Estimated by a model fitted to DFT

Ga2O3 [C2/m], Nb migration by the vacancy mechanism, β-phase, on Ga's site, paired with a vacancy of Ga, charge -3 by ML-estimated DFT-HSE06 -> migration barrier 2.5 eV
silicon carbide [No. 186], silicon-vacancy-assisted migration of silicon-site bismuth, 4H, charge state -1 by surrogate DFT-r2SCAN -> migration barrier 4.14 eV
hafnia [No. 14], Co_i migration, monoclinic, charge state +1 by ML-DFT-r2SCAN -> migration barrier 2.82 eV
zirconium nitride [No. 225], nitrogen-vacancy-assisted migration of nitrogen-site boron, rock-salt by ML-estimated DFT-r2SCAN -> migration barrier 4.1 eV
tin dioxide [No. 136], tin-vacancy-assisted migration of tin-site barium, rutile, charge state -6 by ML-DFT-r2SCAN -> migration barrier 3.32 eV